## NaBaP [No. 189]
ML-r2SCAN+rVV10 and r2SCAN results
polaron mass for holes: 0.51 mₑ

## AgCd$_2$InSe$_4$ [No. 121]
ML-r2SCAN+rVV10 and r2SCAN results
polaron mass for holes: 0.52 mₑ

## Ge$_6$Sb$_4$As$_2$S$_{21}$ [No. 164]
ML-r2SCAN+rVV10 and r2SCAN results
polaron mass for holes: 2.46 mₑ

## Rb$_2$SnO$_2$ [No. 19]
ML-DFT-r2SCAN results
polaron mass for holes: 5.7 mₑ

## SrZnOTe [P63mc]
ML-r2SCAN+rVV10 and r2SCAN results
polaron mass for holes: 1.03 mₑ

## Y$_3$ONSe$_2$ [No. 12]
ML-r2SCAN+rVV10 and r2SCAN results
polaron mass for holes: 2.02 mₑ

## MgHgGe$_2$P$_4$ [No. 82]
ML-DFT-r2SCAN results
polaron mass for holes: 0.330 mₑ

## K$_3$BSe$_3$ [No. 11]
ML-r2SCAN+rVV10 and r2SCAN results
polaron mass for holes: 4.4 mₑ